Surrogate-model predictions

[estimated r²SCAN+rVV10] Pm-3m Sr3BiN(110) on Fm-3m Xe(110): work of separation (WoS) = 0.19 J/m²
[estimated r²SCAN+rVV10] ZrRh3(110)/NaYS2(10-14) (remark: this method failed a lab check: work of separation): work of separation (WoS) = 2.03 J/m²